Surrogate-model predictions

ML-predicted hybrid DFT (HSE06) run on HfO2 (Pca21), Na–Re complex (NaHf–ReHf) finished: binding energy (positive if they attract) (Na_Hf(-1) + Re_Hf(+3) → Na_Hf–Re_Hf(+2)) = 0.89 eV
estimated hybrid DFT (HSE06) run on 4H-SiC (P63mc), vacancy of C next to interstitial Li (remark: shallow levels aren't counted) finished: transition level above valence band (+1/0) = 1.84 eV